Wherever a method is named below, the value is a machine-learned estimate of what it would give, not a calculation or measurement. Some random noise has been added.

Density functional theory with estimated r2SCAN+rVV10 puts the relaxed separation work for an interface holding an amount of oxygen equivalent to 0.64 ML between Li(110) and Si₃N₄(0001) (α-silicon nitride type) (remark: this method failed its lab check) at 2.31 J/m².
Here the relaxed separation work (lower of the values for leaving the impurity on the film or on the substrate) for the Pd(001)-on-Sr-ended orthorhombic perovskite-type SrHfO₃(101) interface carrying a sheet density of 1.2e15 chlorine atoms per cm² (remark: this method failed a lab check: a work of adhesion's change between two substrates) is given by estimated r2SCAN+rVV10 as 1.4 J/m².
The table lists the estimated r2SCAN+rVV10 work of separation (relaxed, with the impurity staying on whichever surface gives the lower energy) for an interface holding aluminum at an areal density of 10.4 nm^-2 between Cu(001) and α-MoB-type MoB(112) (remark: this method has passed no lab check, and failed one on pairs that react) as 3.4 J/m².
This section concerns an overlayer of CuZn(110) on Zr-ended 211 MAX-type Zr₂SnC(0001) with phosphorus at a coverage of 0.44 ML at the buried interface (remark: this method has passed no lab check, and failed one on pairs that react), whose relaxed separation work in estimated r2SCAN+rVV10 is about 2.3 J/m².
This section concerns Ru(0001) on ZrO₂(-111) (baddeleyite type) with a sheet density of 2.3e14 zirconium atoms per cm² between them (remark: this method failed a lab check: a work of adhesion's change between two substrates), whose interfacial work of separation (both surfaces relaxed, impurity retained by the one that binds it more strongly) in estimated r2SCAN+rVV10 is 1.7 J/m².
Our estimated r2SCAN estimate of the work of separation after relaxation for Au(001) in contact with zircon-type ZrSiO₄(101) across an interface containing sulfur at 11.3 atoms per nm² (remark: not checked against measurements) is about 0.3 J/m².
Question: For the La(001)/B-ended aluminium diboride-type TiB₂(0001) stack with 9.5 carbon atoms per square nanometre between the layers (remark: this method has passed no lab check, and failed one on pairs that react), what is the relaxed work of separation (impurity left on the energetically preferred surface) in estimated r2SCAN+rVV10? Answer: 2.2 J/m².
